Machine-learning estimates, not calculations

With ML-estimated r2SCAN+rVV10, we obtain for cubic Hg₃S₂Cl₂(100) grown on cubic C(100) a work per unit area to separate the interface into two free surfaces of 1.37 J/m2. With ML-estimated r2SCAN+rVV10, we obtain for hexagonal LaZn₅(0001) grown on trigonal Ta₂N(11-2-1) a work per unit area to separate the interface into two free surfaces of 2.95 J/m2. With ML-estimated r2SCAN+rVV10, we obtain for I4/mcm CuAl2(101) on Im-3m Ta(110) a work per unit area to separate the interface into two free surfaces of 3.69 J/m2. With ML-estimated r2SCAN+rVV10, we obtain for cubic YH₂(111) grown on cubic Mo(111) a work per unit area to separate the interface into two free surfaces of 2.28 J/m2. With ML-estimated r2SCAN+rVV10, we obtain for Pm-3m ScPd3(100) on P-3m1 NiTe2(0001) a work per unit area to separate the interface into two free surfaces of 2.06 J/m2. Calculations on Y(0001) on Ti2N(101) (anti-rutile structure) with ML-estimated r2SCAN+rVV10 (remark: this method has passed no lab check, and failed one on pairs that react) yield a reversible work per unit area to separate the interface into two free surfaces of 2.63 J/m2. Calculations on cubic MgCu₂(110) grown on cubic Ag₂O(110) with ML-estimated r2SCAN+rVV10 (remark: this method failed a lab check: work of separation) yield a work per unit area to separate the interface into two free surfaces of 3.01 J/m2. Calculations on an Au(111) coating on N-terminated Ta₂N(11−21) with ML-estimated r2SCAN+rVV10 (remark: this method has passed no lab check, and failed one on pairs that react) yield a reversible work per unit area to separate the interface into two free surfaces of 1.52 J/m2.